Estimates, from a fitted model

Columns: ML-estimated temperature of fusion [K]; ML-estimated volume per atom [Å³]; ML-estimated Debye temperature [kelvin]; ML-estimated highest phonon frequency [cm⁻¹]; ML-estimated thermal conductivity k [W/(m K)]
Yb3GeN = 1700 20.5 260 360 3.17
ErCs3Cl6 = 1100 37.2 148 263 0.67
LaTi2Ge2 = 1900 20.3 344 296 5.3
RbYbTe2 = 1400 35.8 151 137 1.21
LaCo2 (Fd-3m) = 1300 16.84 214 228 11.8
F3P = 180 17.53 160 908 1.72
TaH5 = 500 7.29 357 2135 18.7
Pt2Sr5O9 = 1900 14.27 372 636 2.38
MoTlKO5 = 1000 16.61 244 931 1.24
CuBrI (Pnma) = 580 28.8 138 208 0.99
scandium bromide (ScBr3) = 1000 30.5 165 283 1.70
NiSc2O4 (Fd-3m) = 2300 11.29 557 675 6.8
Sn3Zr = 1300 23.1 262 180 29.7
Sn2Sr = 1100 32.0 210 162 2.18
ErCsH4SeF6 = 560 15.22 186 2236 0.82
HfCu2 = 1400 14.97 283 209 23.7